Surrogate-model predictions for known or invented materials:

| compound | symmetry | method | electronic dielectric constant |
|---|---|---|---|
| Cs5Nd4Si4O16F | I-4 | ML-DFT-HSE06 | 3.1 |
| Ba1 Cd1 O1 S1 | P6<sub>3</sub>mc | ML-DFT-HSE06 | 4.4 |